# ML estimates for known or invented materials (not first-principles results)

amorphous Hf56Se44 oxide by ML-r2SCAN with HSE06's shift (remark: a learned potential made the glass; this method failed a lab check) => estimated Tauc gap 4.74 eV
Cs32Sn3GeSb16 (P21, monoclinic) by ML-r2SCAN+rVV10 => mean linear thermal expansion at 300 K 26.1 ppm/K
Ba2SbAs2 (P4/mbm, tetragonal) by ML-HSE06 => estimated band gap 0.00 eV
As43Ge30Te27 glass by ML-r2SCAN with HSE06's shift (remark: a learned potential made the glass; this method failed a lab check) => estimated Tauc gap 0.53 eV
Fe/O-terminated diamond (001) Schottky contact by ML-r2SCAN with HSE06 band edges (remark: this method failed a lab check) => electron barrier 3.27 eV
MoO(Se2O5)(SeO3) (Cc, monoclinic) by ML-r2SCAN+rVV10 => estimated band gap 2.25 eV
film of A15 Nb3Te (111) on rhombohedral MgTiO3 (0001) by ML-r2SCAN+rVV10 (remark: this method failed a lab check) => work of separation 2.09 J/m²
amorphous Hf55Zr23La22 oxynitride with 41% N by ML-r2SCAN with HSE06's shift (remark: a learned potential made the glass; this method failed a lab check) => estimated Tauc gap 3.29 eV
Ge44Se29Te27 glass by ML-r2SCAN+rVV10 (remark: a learned potential made the glass) => Young's modulus 25.7 GPa
Nb46Te23Se22S9 glass by ML-r2SCAN+rVV10 (remark: a learned potential made the glass) => formation energy -0.54 eV/atom
YLuCoIrRu4 (P4/mmm), (111) surface by ML-r²SCAN => work function 3.72 eV
M-type terbium tantalate, V_{O} defect by ML-r2SCAN with HSE06 band edges (remark: further charges may be stable; 4f levels left out) => transition level above valence band (+1/0) 3.85 eV